Properties predicted by machine learning for known or invented materials (not calculations)

Crystal  Symmetry  Theory  Remark  Result
Ba3 O1 Pb1  P1, No. 1  ML-r2SCAN+rVV10  -  estimated band gap 0.3 eV
Al3 Au1 Ce5(10-10) slab  P63/mcm, No. 193  ML-LDA  -  work function 3.6 eV
Ba2 Ir1 O6 Pt1  Pm, No. 6  ML-r2SCAN and HSE06  -  ion-clamped dielectric constant 6.3
Zn4Ag  Pmmn  ML-r2SCAN  -  plasma frequency 8.5 eV
As4 Co4 Sr1 Y1  P4/mmm, No. 123  ML-r2SCAN  -  bulk modulus 90 GPa
CuAlO2 (01-12) (R-3m) on top of AgBO2 (10-10) (P63/mmc)  -  ML-r2SCAN+rVV10 with HSE06 band edges  -  valence band offset ΔEv (positive if lower in AgBO2) 1.3 eV
amorphous Fe40Ti38Hf22 oxynitride with 12% N  -  ML-r2SCAN  a learned potential made the glass  ε(0) 22
C4 Na1(20-25) slab  R-3m, No. 166  ML-r2SCAN+rVV10  -  surface formation energy 0.5 J m⁻²
Au (100) (Fm-3m)/NbON (11-1) (P21/c) contact  -  ML-r2SCAN+rVV10 with HSE06 band edges  this method failed a lab check  barrier height ΦBn 0.4 eV
crystalline Mo3TaC4 on an a-ZrO2 substrate  -  ML-r2SCAN  a learned potential made the glass  rigid work of separation 1.6 J m⁻²
NiSb (10-10) (P63/mmc)/RbSmS2 (10-14) (R-3m) contact  -  ML-r2SCAN+rVV10 with HSE06 band edges  this method failed a lab check; 4f levels left out  barrier height ΦBn 1.4 eV
single-layer HfS2 on a Mo (100) electrode  -  ML-r2SCAN+rVV10  -  unrelaxed W_sep 2.7 J m⁻²
Al-Hf-Ta-O glass (cation ratio Al:Hf:Ta = 41:34:25)  -  ML-r2SCAN+rVV10  a learned potential made the glass  per-atom formation energy -3.3 eV atom⁻¹
Sn-In-Mg-O glass (cation ratio Sn:In:Mg = 59:39:2)  -  ML-r2SCAN+rVV10  a learned potential made the glass  per-atom formation energy -1.8 eV atom⁻¹
amorphous Hf48Al44Y8 oxide  -  ML-r2SCAN+rVV10  a learned potential made the glass  volumetric mass density 6.8 g/cm^3
Cu3 Ga4 La2 Mg1  P-4m2, No. 115  ML-r2SCAN  -  shear modulus of elasticity 42 GPa